# Learned estimates of DFT results (not simulated directly)

We ran ML-r2SCAN with HSE06 band edges on Ni2In on InAlP2(001) (remark: this method failed a lab check) and found that its ΦBp is 1.10 eV.
We ran ML-r2SCAN with HSE06 band edges on the WNi4/gallium nitride (0001) metal-semiconductor junction (remark: this method failed a lab check) and found that its ΦBp is 2.03 eV.
When LaPt2 on Ge(001) is calculated with ML-r2SCAN with HSE06 band edges (remark: this method failed a lab check), the ΦBp is 0.23 eV.
We ran ML-r2SCAN with HSE06 band edges on the palladium monogermanide/germanium (001) metal-semiconductor junction (remark: this method failed a lab check) and found that its ΦBp is 0.00 eV.
When the Ti3Rh5/boron phosphide (110) metal-semiconductor junction is calculated with ML-r2SCAN with HSE06 band edges (remark: this method failed a lab check), the ΦBp is 0.63 eV.
We ran ML-r2SCAN with HSE06 band edges on the dirhodium phosphide/SiGe (001) metal-semiconductor junction (remark: this method failed a lab check) and found that its ΦBp is 0.35 eV.
When the WSn2/silicon (111) metal-semiconductor junction, with segregated Ge is calculated with ML-r2SCAN with HSE06 band edges (remark: this method failed a lab check), the ΦBp is 0.53 eV.
When the chromium diphosphide/silicon (110) metal-semiconductor junction, with segregated La is calculated with ML-r2SCAN with HSE06 band edges (remark: this method failed a lab check), the ΦBp is 0.80 eV.
When VPd3 on AlGaN2(0001) is calculated with ML-r2SCAN with HSE06 band edges (remark: this method failed a lab check), the ΦBp is 2.31 eV.
When the Ti3Pd5/cadmium sulfide (0001) metal-semiconductor junction is calculated with ML-r2SCAN with HSE06 band edges (remark: this method failed a lab check), the ΦBp is 2.31 eV.
We ran ML-r2SCAN with HSE06 band edges on the yttrium dihydride/silicon (110) metal-semiconductor junction (remark: this method failed a lab check) and found that its ΦBp is 0.81 eV.
When the TaIr3/aluminum nitride (0001) metal-semiconductor junction is calculated with ML-r2SCAN with HSE06 band edges (remark: this method failed a lab check), the ΦBp is 2.34 eV.
When the tantalum/aluminum nitride (10-10) metal-semiconductor junction is calculated with ML-r2SCAN with HSE06 band edges (remark: this method failed a lab check), the ΦBp is 3.17 eV.
When the iridium ditelluride/zinc selenide (001) metal-semiconductor junction is calculated with ML-r2SCAN with HSE06 band edges (remark: this method failed a lab check), the ΦBp is 0.70 eV.
We ran ML-r2SCAN with HSE06 band edges on CoIn2 on 4H-SiC(0001) (remark: this method failed a lab check) and found that its ΦBp is 1.90 eV.
We ran ML-r2SCAN with HSE06 band edges on Ti2In5 on AlP(001) (remark: this method failed a lab check) and found that its ΦBp is 1.67 eV.